LaPtSn (P213), neutral Pt vacancy, Pt-rich
functional: ML-r2SCAN+rVV10
change in net magnetisation: 0.00 μB

NiCu3Ga (Cmcm), neutral missing copper atom (VCu), Cu-rich growth conditions
functional: ML-r²SCAN
change in net magnetisation: 0.00 μB

Mn3B (Pnma), neutral Mn vacancy, Mn-rich
functional: ML-r²SCAN
change in net magnetisation: 2.87 μB

SrNiP2O7 (P21/c), neutral missing nickel atom (VNi), Ni-rich growth conditions
functional: ML-r2SCAN+U
change in net magnetisation: 1.99 μB

CaSnO2S (P4mm), neutral missing calcium atom (VCa), Ca-rich growth conditions
functional: ML-r²SCAN
change in net magnetisation: 0.00 μB

HfSnO4 (I41/a), neutral Sn vacancy, Sn-rich
functional: ML-r²SCAN
change in net magnetisation: 0.02 μB

SiTiO4 (P1), neutral missing silicon atom (VSi), Si-rich growth conditions
functional: ML-r²SCAN
change in net magnetisation: -0.01 μB

Ni6AuZn5 (P2/m), neutral Zn vacancy, Zn-rich
functional: ML-r²SCAN
change in net magnetisation: 0.00 μB

CaBe2Ge2-type LaIr2Si2, neutral missing lanthanum atom (VLa), La-rich growth conditions
functional: ML-r²SCAN
change in net magnetisation: 0.00 μB

rocksalt SeBi, neutral missing bismuth atom (VBi), Bi-rich growth conditions
functional: ML-r2SCAN+rVV10
change in net magnetisation: 0.01 μB

CdS (cadmium monosulfide) (P6422), neutral missing cadmium atom (VCd), Cd-rich growth conditions
functional: ML-r2SCAN+rVV10
change in net magnetisation: 0.00 μB

AcFe3SiS (Pmma), neutral missing iron atom (VFe), Fe-rich growth conditions
functional: ML-r²SCAN
change in net magnetisation: 1.91 μB

LaCr2O20 (Fd-3m), neutral missing chromium atom (VCr), Cr-rich growth conditions
functional: ML-r²SCAN
change in net magnetisation: -0.06 μB

YNb3S6 (P6322), neutral missing niobium atom (VNb), Nb-rich growth conditions
functional: ML-r²SCAN
change in net magnetisation: 0.62 μB

Ca2Cu3ZnSi4 (P-4m2), neutral missing copper atom (VCu), Cu-rich growth conditions
functional: ML-r²SCAN
change in net magnetisation: 0.00 μB

BaSr2Al6O12 (P63), neutral missing strontium atom (VSr), Sr-rich growth conditions
functional: ML-r²SCAN
change in net magnetisation: 1.86 μB

MgWO4 (magnesium wolframate) (I41/a), neutral missing tungsten atom (VW), W-rich growth conditions
functional: ML-r²SCAN
change in net magnetisation: 0.02 μB

Lu2Si2O7 (lutetium disilicate) (C2/m), neutral missing oxygen atom (VO), O-rich growth conditions
functional: ML-r²SCAN
change in net magnetisation: 0.01 μB

Al2Te3 (dialuminum tritelluride) (Cmce), neutral missing tellurium atom (VTe), Te-rich growth conditions
functional: ML-r²SCAN
change in net magnetisation: 0.01 μB

Fe3Ir (Pm-3m), neutral missing iridium atom (VIr), Ir-rich growth conditions
functional: ML-r²SCAN
change in net magnetisation: -0.84 μB

Sr3Mg2As4 (C2/m), neutral missing magnesium atom (VMg), Mg-rich growth conditions
functional: ML-r2SCAN+rVV10
change in net magnetisation: 0.00 μB

La2Hf2O7 (LHO) (P21/c), neutral missing hafnium atom (VHf), Hf-rich growth conditions
functional: ML-r²SCAN
change in net magnetisation: 0.41 μB

Pd2MnGe (Fm-3m), neutral missing germanium atom (VGe), Ge-rich growth conditions
functional: ML-r²SCAN
change in net magnetisation: 0.04 μB

KAl(SO4)2 (anhydrous potassium alum) (R-3), neutral missing oxygen atom (VO), O-rich growth conditions
functional: ML-r²SCAN
change in net magnetisation: -0.01 μB

AuNi2Bi4 (Cmcm), neutral Ni vacancy, Ni-rich
functional: ML-r2SCAN+rVV10
change in net magnetisation: 0.00 μB

SrCo2Ge2 (I4/mmm), neutral missing cobalt atom (VCo), Co-rich growth conditions
functional: ML-r²SCAN
change in net magnetisation: 1.21 μB

InAl3As4 (P-43m), neutral Al vacancy, Al-rich
functional: ML-r2SCAN+rVV10
change in net magnetisation: 2.65 μB

VNiGa (P63/mmc), neutral missing vanadium atom (Va_V), V-rich growth conditions
functional: ML-r²SCAN
change in net magnetisation: 2.50 μB

TaTiNb8Al3C7 (P4/mmm), neutral C vacancy, C-rich
functional: ML-r²SCAN
change in net magnetisation: 0.00 μB

CaPd2Cu10 (Fmmm), neutral missing palladium atom (VPd), Pd-rich growth conditions
functional: ML-r²SCAN
change in net magnetisation: 0.00 μB

TiFe3 (P63/mmc), neutral Fe vacancy, Fe-rich
functional: ML-r²SCAN
change in net magnetisation: -2.63 μB

ZrGe (zirconium monogermanide) (Cmcm), neutral missing germanium atom (VGe), Ge-rich growth conditions
functional: ML-r²SCAN
change in net magnetisation: 0.00 μB